Q: What does ML-r2SCAN+rVV10 with HSE06 band edges give for a film of rutile-type IrO2 (110) on t-ZrO2 (001), coincidence cell 2 (remark: this method failed a lab check)?
A: The electron Schottky barrier is 2.80 eV.

Task: estimate the ML-r2SCAN+rVV10 with HSE06 band edges result for P-6m2 LiPd(10-11) on Ia-3 Dy2O3(110) (remark: this method failed a lab check; 4f levels left out).
Answer: electron Schottky barrier 1.66 eV

Q: What does ML-r2SCAN+rVV10 with HSE06 band edges give for a film of trigonal HfTe2 (0001) on hexagonal GaN (10-10) (remark: this method failed a lab check)?
A: The electron Schottky barrier is 1.81 eV.

Task: estimate the ML-r2SCAN+rVV10 with HSE06 band edges result for a film of cubic ScS (100) on cubic SiGe (110) (remark: this method failed a lab check).
Answer: electron Schottky barrier 1.09 eV

Q: What does ML-r2SCAN+rVV10 with HSE06 band edges give for a film of face-centered cubic Rh (110) on tetragonal BiOF (001) (remark: this method failed a lab check)?
A: The electron Schottky barrier is 1.04 eV.

Q: What does ML-r2SCAN+rVV10 with HSE06 band edges give for a film of cubic TaC (100) on cubic CdF2 (111), coincidence cell 2 (remark: this method failed a lab check)?
A: The electron Schottky barrier is 0.07 eV.

Task: estimate the ML-r2SCAN+rVV10 with HSE06 band edges result for a film of rutile-type IrO2 (101) on chalcopyrite CuInTe2 (110) (remark: this method failed a lab check).
Answer: electron Schottky barrier 0.42 eV

Task: estimate the ML-r2SCAN+rVV10 with HSE06 band edges result for a film of orthorhombic IrSi (011) on cubic ZrO2 (111) (remark: this method failed a lab check).
Answer: electron Schottky barrier 1.10 eV

Task: estimate the ML-r2SCAN+rVV10 with HSE06 band edges result for a film of monoclinic ZrTe3 (001) on rhombohedral NaInSe2 (10-14) (remark: this method failed a lab check).
Answer: electron Schottky barrier 1.22 eV

Q: What does ML-r2SCAN+rVV10 with HSE06 band edges give for a film of hexagonal NiSb (10-10) on cubic MgTe2 (100) (remark: this method failed a lab check)?
A: The electron Schottky barrier is 1.03 eV.

Q: What does ML-r2SCAN+rVV10 with HSE06 band edges give for a film of cubic YZn (100) on cubic Cu3NbS4 (110) (remark: this method failed a lab check)?
A: The electron Schottky barrier is 0.64 eV.

Task: estimate the ML-r2SCAN+rVV10 with HSE06 band edges result for Fm-3m Rh(100) on P2/c YTaO4(11-1), fit 2 (remark: this method failed a lab check).
Answer: electron Schottky barrier 2.12 eV

Task: estimate the ML-r2SCAN+rVV10 with HSE06 band edges result for a film of face-centered cubic Rh (111) on cubic Bi2S3 (110) (remark: this method failed a lab check).
Answer: electron Schottky barrier -0.13 eV

Q: What does ML-r2SCAN+rVV10 with HSE06 band edges give for Pm-3m TmAu(110) on P4/mbm KAlF4(102) (remark: this method failed a lab check; 4f levels left out)?
A: The electron Schottky barrier is 1.94 eV.

Task: estimate the ML-r2SCAN+rVV10 with HSE06 band edges result for a film of α-Tl (10-10) on cubic Rb2Te (111) (remark: this method failed a lab check).
Answer: electron Schottky barrier 0.82 eV

Q: What does ML-r2SCAN+rVV10 with HSE06 band edges give for a film of delafossite PtCoO2 (0001) on orthorhombic Sb2S3 (100) (remark: this method failed a lab check)?
A: The electron Schottky barrier is 0.99 eV.

Q: What does ML-r2SCAN+rVV10 with HSE06 band edges give for a film of tetragonal TiSb2 (110) on zinc-blende BN (100), coincidence cell 2 (remark: this method failed a lab check)?
A: The electron Schottky barrier is 2.89 eV.

Q: What does ML-r2SCAN+rVV10 with HSE06 band edges give for a film of cubic YIr2 (100) on cubic Mg3NF3 (100) (remark: this method failed a lab check)?
A: The electron Schottky barrier is 2.29 eV.

Task: estimate the ML-r2SCAN+rVV10 with HSE06 band edges result for a film of rhombohedral Bi (0001) on cubic SrTiO3 (110), coincidence cell 2 (remark: this method failed a lab check).
Answer: electron Schottky barrier 0.39 eV

Task: estimate the ML-r2SCAN+rVV10 with HSE06 band edges result for a film of cubic Laves phase PrMg2 (110) on cubic CdS (110) (remark: this method failed a lab check; 4f levels left out).
Answer: electron Schottky barrier -0.06 eV

Task: estimate the ML-r2SCAN+rVV10 with HSE06 band edges result for a film of body-centered cubic Na (100) on cubic BaO (100) (remark: this method failed a lab check).
Answer: electron Schottky barrier 0.27 eV

Task: estimate the ML-r2SCAN+rVV10 with HSE06 band edges result for I4/mcm CuAl2(101) on C2/m SrBi2O4(100) (remark: this method failed a lab check).
Answer: electron Schottky barrier 0.65 eV

Q: What does ML-r2SCAN+rVV10 with HSE06 band edges give for a film of oP10-CrB4 (101) on rhombohedral ScBO3 (10-14) (remark: this method failed a lab check)?
A: The electron Schottky barrier is 2.14 eV.

Q: What does ML-r2SCAN+rVV10 with HSE06 band edges give for a film of tetragonal Ta2B (001) on hexagonal K3Sb (10-11) (remark: this method failed a lab check)?
A: The electron Schottky barrier is -0.29 eV.

Q: What does ML-r2SCAN+rVV10 with HSE06 band edges give for a film of trigonal Sc2C (0001) on trigonal Si3N4 (10-10) (remark: this method failed a lab check)?
A: The electron Schottky barrier is 3.42 eV.

Task: estimate the ML-r2SCAN+rVV10 with HSE06 band edges result for Fm-3m Al(110) on Pbcn AlTaO4(010) (remark: this method failed a lab check).
Answer: electron Schottky barrier 0.46 eV

Task: estimate the ML-r2SCAN+rVV10 with HSE06 band edges result for a film of tetragonal TaAs (101) on cubic TbNiSb (110) (remark: this method failed a lab check; 4f levels left out).
Answer: electron Schottky barrier 0.11 eV

Task: estimate the ML-r2SCAN+rVV10 with HSE06 band edges result for Pm-3n V3Sn(111) on P42/nmc HgI2(001) (remark: this method failed a lab check).
Answer: electron Schottky barrier 0.22 eV

Task: estimate the ML-r2SCAN+rVV10 with HSE06 band edges result for a film of cubic TaN (100) on rhombohedral SrCN2 (11-20) (remark: this method failed a lab check).
Answer: electron Schottky barrier 0.99 eV

Q: What does ML-r2SCAN+rVV10 with HSE06 band edges give for P-3m1 Sc2C(0001) on R-3m Sr3P2O8(0001) (remark: this method failed a lab check)?
A: The electron Schottky barrier is 2.03 eV.

Q: What does ML-r2SCAN+rVV10 with HSE06 band edges give for a film of hexagonal Hf5Ge3 (10-10) on tetragonal AlInP2 (112) [zincblende (110)] (remark: this method failed a lab check)?
A: The electron Schottky barrier is 0.92 eV.

Task: estimate the ML-r2SCAN+rVV10 with HSE06 band edges result for P6/mmm VB2(10-11) on P-42m AgIn5Se8(001) (remark: this method failed a lab check).
Answer: electron Schottky barrier 0.03 eV